ML-DFT (r2SCAN) gives orthorhombic Nb5AlSb2 (space group Pmma, #51) a bulk modulus of 158 GPa.
ML-DFT (r2SCAN) gives Sr3Fe4Co10Si6Sn (space group P-6m2) a bulk modulus of 109 GPa.
ML-DFT (r2SCAN) gives LiEu4Bi3N6 (space group Im-3m) a bulk modulus of 73 GPa.
ML-DFT (r2SCAN) predicts that orthorhombic Sr2VO4Cl (space group Pbcm, #57) has a bulk modulus of 61 GPa.
ML-DFT (r2SCAN) predicts that orthorhombic Er3Tm2Fe10Co15 (space group Fmmm, #69) has a bulk modulus of 142 GPa.
ML-DFT (r2SCAN) predicts that orthorhombic Nb4GaNi6Ge2As (space group Fmm2, #42) has a bulk modulus of 197 GPa.
ML-DFT (r2SCAN) gives tetragonal Sr2MgSn4Pt3 (space group I4mm, #107) a bulk modulus of 79 GPa.
ML-DFT (r2SCAN) gives orthorhombic Cs3BaEu4Mo8Ac32 (space group F222, #22) a bulk modulus of 20.3 GPa.
ML-r²SCAN+rVV10 gives Ca3Te2Br2 (space group P-1) a bulk modulus of 28.9 GPa.
ML-DFT (r2SCAN) gives rhombohedral Ra3Mo2O6N2 (space group R-3m, #166) a bulk modulus of 64 GPa.
ML-DFT (r2SCAN) predicts that Al2In2Pd3O12 (space group C2/m) has a bulk modulus of 124 GPa.
ML-DFT (r2SCAN) predicts that Sr2Au4In3 (space group Cmce) has a bulk modulus of 69 GPa.